Values estimated by a neural network for possibly hypothetical materials (not calculations):

Compound, Symmetry, System, Method, Remark, Transition level above valence band (+1/0) [eV]
Ni₃O(SO₄)₂, P2₁/m, interstitial O (Oᵢ), ML-HSE06, further charges may be stable, 0.88
B₄C, R3̄m, substitutional N on the C site (N(C)), ML-DD-RSH-CAM, further charges may be stable, 1.56
Si3N4, Fd-3m, P on N's site, ML-r2SCAN with HSE06 band edges, further charges may be stable, 1.64
CaSr3F8, Pm-3m, La on Sr's site, ML-DD-RSH-CAM, further charges may be stable, 8.97
C₁₇H₁₆O, P2₁, H on the C site (H(C)), ML-HSE06, further charges may be stable, 0.69
Cd2GeSiP4, I-4, Gd on Ge's site, ML-r2SCAN with HSE06 band edges, further charges may be stable; 4f levels left out, 0.21
Ca₃ZrSi₂O₉, P2₁/c, O vacancy (V(O)), ML-r2SCAN with HSE06 band edges, further charges may be stable, 4.75
AgAl2RuH7, P63/mmc, interstitial Ag, ML-r2SCAN with HSE06 band edges, further charges may be stable, 2.64
Zr₃N₄, I4̄3d, Li interstitial defect (Liᵢ), ML-HSE06, further charges may be stable, 1.60
tetragonal Ag2MgGeO4, "I-4, #82", Nd atom occupying an Ag lattice site, ML-HSE06, further charges may be stable; 4f levels left out, 1.93
BaMg₂As₂, P3̄m1, interstitial Mg (Mgᵢ), ML-r2SCAN+rVV10 with HSE06 band edges, further charges may be stable, 1.66
ScOF, Pmmn, substitutional Zr on the Sc site (Zr(Sc)), ML-HSE06, further charges may be stable, 5.46